Estimates from a network trained on simulations for possibly hypothetical materials (not first-principles results).

When an a-Hf0.6Ho0.4O1.8/Si gate stack is calculated with ML-r2SCAN with hybrid band edges (remark: a learned potential made the glass; this method failed a lab check; 4f levels left out), the electron barrier is 1.62 eV. We ran ML-r2SCAN with hybrid band edges on an a-Si0.6Ti0.4O2/single-layer MoSe2 gate stack (remark: a learned potential made the glass; this method failed a lab check) and found that its electron barrier is 0.86 eV. When an a-Al0.7Y0.3O1.5/4H-SiC gate stack is calculated with ML-r2SCAN with hybrid band edges (remark: a learned potential made the glass; this method failed a lab check), the electron barrier is 0.84 eV. We ran ML-r2SCAN with hybrid band edges on an a-Sr0.7Ga0.3O1.15/InAs gate stack (remark: a learned potential made the glass; this method failed a lab check) and found that its electron barrier is 2.58 eV. When an a-Ta0.6Ge0.4O2.3/Si gate stack is calculated with ML-r2SCAN with hybrid band edges (remark: a learned potential made the glass; this method failed a lab check), the electron barrier is 0.93 eV. We ran ML-r2SCAN with hybrid band edges on amorphous Zr0.9Dy0.1O1.95 on 4H-SiC (remark: a learned potential made the glass; this method failed a lab check; 4f levels left out) and found that its electron barrier is 0.28 eV. We ran ML-r2SCAN with hybrid band edges on an a-B0.7Tb0.3O1.5/GaN gate stack (remark: a learned potential made the glass; this method failed a lab check; 4f levels left out) and found that its electron barrier is 3.40 eV. We ran ML-r2SCAN with hybrid band edges on an a-Ta0.7Si0.3O2.35/InP gate stack (remark: a learned potential made the glass; this method failed a lab check) and found that its electron barrier is 2.05 eV. We ran ML-r2SCAN with hybrid band edges on an a-Ga0.9Ge0.1O1.33N0.15/single-layer MoS2 gate stack (remark: a learned potential made the glass; this method failed a lab check) and found that its electron barrier is 0.19 eV. We ran ML-r2SCAN with hybrid band edges on an a-Pr2O3/GaN gate stack (remark: a learned potential made the glass; this method failed a lab check; 4f levels left out) and found that its electron barrier is 1.36 eV. When an a-Hf0.9Sc0.1O1.95/single-layer MoSe2 gate stack is calculated with ML-r2SCAN with hybrid band edges (remark: a learned potential made the glass; this method failed a lab check), the electron barrier is 1.95 eV. When an a-Hf0.9Lu0.1O1.19N0.51/4H-SiC gate stack is calculated with ML-r2SCAN with hybrid band edges (remark: a learned potential made the glass; this method failed a lab check), the electron barrier is 0.14 eV. When an a-Nb0.6Y0.4O2.1/4H-SiC gate stack is calculated with ML-r2SCAN with hybrid band edges (remark: a learned potential made the glass; this method failed a lab check), the electron barrier is -0.28 eV. When an a-Hf0.7Al0.3O1.85/single-layer MoSe2 gate stack is calculated with ML-r2SCAN with hybrid band edges (remark: a learned potential made the glass; this method failed a lab check), the electron barrier is 1.94 eV. We ran ML-r2SCAN with hybrid band edges on an a-Mg0.8Ta0.2O1.3/GaN gate stack (remark: a learned potential made the glass; this method failed a lab check) and found that its electron barrier is 1.47 eV. When an a-Ga0.9Dy0.1O1.5/InGaAs2 gate stack is calculated with ML-r2SCAN with hybrid band edges (remark: a learned potential made the glass; this method failed a lab check; 4f levels left out), the electron barrier is 0.93 eV. We ran ML-r2SCAN with hybrid band edges on an a-Ta0.7Ti0.3O2.35/single-layer MoSe2 gate stack (remark: a learned potential made the glass; this method failed a lab check) and found that its electron barrier is 0.45 eV. When amorphous La0.9Hf0.1O1.13N0.28 on GaN is calculated with ML-r2SCAN with hybrid band edges (remark: a learned potential made the glass; this method failed a lab check), the electron barrier is 1.02 eV. When an a-Al0.9Hf0.1O0.94N0.4/GaN gate stack is calculated with ML-r2SCAN with hybrid band edges (remark: a learned potential made the glass; this method failed a lab check), the electron barrier is 1.92 eV. We ran ML-r2SCAN with hybrid band edges on an a-Ti0.9Hf0.1O1.22N0.52/GaAs gate stack (remark: a learned potential made the glass; this method failed a lab check) and found that its electron barrier is 0.29 eV. We ran ML-r2SCAN with hybrid band edges on amorphous Ti0.9La0.1O1.95 on Ga2AsSb (remark: a learned potential made the glass; this method failed a lab check) and found that its electron barrier is 1.13 eV. When an a-Bi0.7Sn0.3O1.2N0.3/InAlAs2 gate stack is calculated with ML-r2SCAN with hybrid band edges (remark: a learned potential made the glass; this method failed a lab check), the electron barrier is -0.07 eV. We ran ML-r2SCAN with hybrid band edges on amorphous B0.9Ca0.1O1.45 on Si (remark: a learned potential made the glass; this method failed a lab check) and found that its electron barrier is 3.22 eV. When an a-Lu2O3/InGaAs2 gate stack is calculated with ML-r2SCAN with hybrid band edges (remark: a learned potential made the glass; this method failed a lab check), the electron barrier is 2.55 eV.